Rough figures, taken from calculations and perturbed at random

approximate DFT-HSE06 run on alpha-aluminium oxide (R-3c, rhombohedral), lanthanum–zinc complex (LaAl–ZnAl) (remark: the host may rearrange around La_Al–Zn_Al(+2)) finished: (2+/+) charge transition level above the VBM = 0.84 eV